Surrogate-model predictions

ML-estimated r2SCAN+rVV10 predicts that Fe2B (211) on top of MoC (10-11) has a work of separation of 4.03 J/m². ML-estimated r2SCAN+rVV10 gives MoN (11-20) on top of PrB6 (111) a work of separation of 2.76 J/m².